compound  theory  remark  E_form [eV/atom]
a-Ge47Sb30Se15Te8  ML-r2SCAN+rVV10  a learned potential made the glass  0.07
a-Ga22Sb30Se48  ML-r2SCAN+rVV10  a learned potential made the glass  -0.34